Estimates, from a fitted model

Columns: ML-estimated characteristic Debye temperature [K]; ML-estimated total thermal conductivity [W/mK]; ML-estimated average atomic volume [Å³ per atom]; ML-estimated highest phonon frequency [cm-1]; ML-estimated formation enthalpy [eV per atom]
IrGd2, 170 6.5 25.1 153 -0.62
SbAsHg (P21/c), 160 8.8 26.1 200 0.02
Sn0.8Te0.4Pb0.2Se0.6 (Fm-3m), 200 1.06 29.4 67.3 -0.38
Pb0.91Bi1.09Pd, 150 13.7 24.2 149 -0.23
La2Ni2Ge3, 300 9.7 19.89 245 -0.79
Co3Re7, 400 26.4 13.53 250 -0.05
Au4BaGe12, 220 10.3 20.5 229 -0.13
Ir2WTi, 340 27.5 14.81 239 -0.54